Rough figures, taken from calculations and perturbed at random.

Result for a Σ9(221) grain boundary in Mo, second form, with its roomy atom taken out, approximate r2SCAN (Ansatz, on a learned potential's structure, mesh ang: 32) level, segregation energy per defect: about -3.2 eV.
We consider Be substituting for Al, Ga or In at the In<sub>0.5</sub>Al<sub>0.5</sub>P/In<sub>0.5</sub>Ga<sub>0.5</sub>P(001) interface (1.55×10¹⁴ cm⁻²), for which the approximate HSE06 segregation energy (from the interior of In0.5Al0.5P) is -0.18 eV.
Going by approximate r2SCAN, the vacancy formation energy for vanadium migration by the vacancy mechanism in Cu (Fm-3m, fcc, on Cu's site, paired with a vacancy of Cu) should be about 1.27 eV.
Next is the Ge/Si(110) heterojunction with Zn on an interfacial Ge or Si site (1.59×10¹⁴ cm⁻²), where approximate HSE06 puts the segregation energy (from the interior of Ge) at about 0.09 eV.
Based on approximate HSE06, the binding energy (positive if they attract) (Fermi level at mid-gap) for a vacancy–Ca defect pair (V<sub>Ga</sub>–Ca<sub>Ga</sub>) in gallium nitride (remark: the host may rearrange around Ca_Ga–v_Ga(0); Ca_Ga–v_Ga can rearrange into a lower defect) is estimated at 0.34 eV.
The entry for the ZnMgS (6.25% Zn)/ZnSe heterojunction, coherently strained to (001)-oriented ZnSe records the approximate HSE06+SOC hole barrier from the first layer into the second as -1.65 eV.
Checked the approximate HSE06 metastable transition level below conduction band (+1/0) for an Y–Si defect pair (Y<sub>La</sub>–Si<sub>La</sub>) in A-lanthanum oxide and got 0.90 eV.
Approximate HSE06 predicts the partition energy (inside In0.25Ga0.75As less inside GaAs) for H as an interstitial at the interface of In0.25Ga0.75As on GaAs(001) (1.56×10¹⁴ per cm²) to be -0.18 eV.
[approximate r2SCAN+rVV10] The work of separation for a LaCuOS (102) (P4/nmm)/BeTe (110) (F-43m) junction is about 1.37 J/m².
Note on the As-on-P substitutional defect at the interface of In<sub>0.5</sub>Al<sub>0.5</sub>P on (001)-oriented In<sub>0.5</sub>Ga<sub>0.5</sub>P (1.55×10¹⁴ cm⁻²): segregation energy (from the interior of In0.5Ga0.5P) with approximate HSE06 is about 0.04 eV.
